formula & space group & functional & bulk modulus B [GPa] \\
\hline
Sb2VZr5 & I4/mcm & ML-r²SCAN & 113 \\
Ag4Ca5Rh & P4/mmm & ML-r²SCAN & 44.6 \\
wurtzite BSb & - & ML-r²SCAN & 106 \\
NiO5Pr2Sr & Cmcm & ML-r²SCAN & 129 \\
GaNaTe2 & Cc & ML-r²SCAN+rVV10 & 21.9 \\
Rh2TiGe & I4/mmm & ML-r²SCAN & 224 \\
Ba2MnSe3 & Pnma & ML-r²SCAN & 39.5 \\
Ta4PN3O2 & I4mm & ML-r²SCAN & 248 \\